Machine-learning estimates, not calculations

Q: What does ML-predicted HSE06 give for Ge replacing a Si atom next to Nb substituting for Si in orthorhombic Si2N2O (remark: shallow levels aren't counted)?
A: The energy of the +1/0 transition above the valence band top is 3.24 eV.

Task: estimate the ML-estimated HSE06 result for Zr at a site normally held by Y immediately neighbouring a single Mn interstitial in cubic Y2O3 [Ia-3] (remark: shallow levels aren't counted).
Answer: ε(+3/+2) above the valence band maximum 2.34 eV

Task: estimate the ML-estimated HSE06 result for the C_i-N_i complex in hexagonal La2O3 [P-3m1] (remark: shallow levels aren't counted).
Answer: ε(-1/-3) − E_V 4.05 eV

Task: estimate the surrogate HSE06 result for the 1NN complex of the Zr vacancy with a vacancy left by a missing Zr atom in monoclinic ZrO2 (remark: shallow levels aren't counted).
Answer: energy of the -2/-3 transition above the valence band top 2.15 eV

Q: What does surrogate HSE06 give for In on B's site next to interstitial B in zinc-blende BAs (remark: shallow levels aren't counted)?
A: The ε(0/-1) − E_V is 1.29 eV.

Q: What does estimated HSE06 give for a nearest-neighbor pair of Ti at a W site and Nb in place of one W atom in 2H-WSe2 (remark: shallow levels aren't counted)?
A: The -2/-3 charge-state transition energy above the VBM is 1.17 eV.

Q: What does surrogate HSE06 give for Mg on Zr's site next to interstitial Cr in HfZrO4 [Pc] (an ordered alloy) (remark: shallow levels aren't counted)?
A: The ε(-1/-2) above the valence band maximum is 4.32 eV.

Q: What does ML-predicted HSE06 give for the first-neighbour pair formed by the As_N substitutional defect and the Mn-on-Al substitution in wurtzite AlN (remark: shallow levels aren't counted)?
A: The E(+1/0) − E_VBM is 1.65 eV.